Rough figures, taken from calculations and perturbed at random

crystal	space group	case	method	remark	result
NiSi	Pnma	Mg migration by the vacancy mechanism, orthorhombic, on Ni's site, paired with a vacancy of Ni	approximate r2SCAN	2 of the search's elastic bands or relaxations gave no result, which could hide a lower path	migration barrier (along [0 1 0]) 2.69 eV
Ge	-	interstitially diffusing Ta [+1], diamond-cubic, unpaired electrons: 2	approximate r2SCAN	-	migration energy (in all three dimensions) 1.81 eV
GaN	P63mc	interstitial Cl atom in charge state +1, wurtzite	approximate HSE06	-	migration energy (in all three dimensions) 1.34 eV
fluorite-type NiSi2	-	Zn substituting Ni and migrating via a Ni vacancy	approximate r2SCAN	In r2SCAN the search met a form with two or more host atoms on other elements' sites, 3.2 eV under the path's top	energy barrier for diffusion (excluding formation) (in all three dimensions) 3.37 eV